Formula & Symmetry & Theory & Predicted E$_g$ [eV] \\
\hline
Sc-Hf-Rh-Zn compound ScHfRhZn & P4mm, no. 99 & ML-r²SCAN & 0.00 \\
Y-Rh-Pt-Al compound Y$_2$RhPt$_4$Al$_3$ & P6mm, no. 183 & ML-r²SCAN & 0.00 \\
TiMnCo2Ir2Al2 & P-4m2 & ML-r²SCAN & 0.00 \\
C12H12Cu2N8 & Pmma & ML-r²SCAN+rVV10 & 1.45 \\
Sc4Ta3TiAg2 & Cm & ML-r²SCAN & 0.00 \\
Pt$_2$InB$_3$ (platinum indium boride) & P$\bar{3}$m1, no. 164 & ML-r²SCAN & 0.00 \\
Ti$_3$CuGeSbSe$_7$ & R$\bar{3}$m, no. 166 & ML-r²SCAN & 0.00 \\
Mn$_{11}$Zn$_{10}$Ni$_2$O$_{33}$ (manganese zinc nickel oxide) & Pn$\bar{3}$, no. 201 & ML-r²SCAN+U & 0.71 \\